Estimates, from a fitted model

# ML-estimated volume per atom [Å³]; ML-estimated heat conductivity [W/m·K]
DySbIr 21.1 8.3
Si<sub>4</sub>Br<sub>5</sub> 29.7 1.55
cubic Al<sub>5</sub>Yb<sub>3</sub>S<sub>12</sub> (Ia-3d) 20.3 2.19
Li2ErSi2 17.27 20.9
Dy<sub>2</sub>SrTe<sub>4</sub> 33.8 1.14
Sb<sub>2</sub>V<sub>3</sub>H<sub>3</sub>O<sub>9</sub> 11.35 2.53
Ta<sub>2</sub>KPO<sub>8</sub> 14.27 2.73
As<sub>3</sub>Au<sub>3</sub>F<sub>22</sub> 14.81 1.54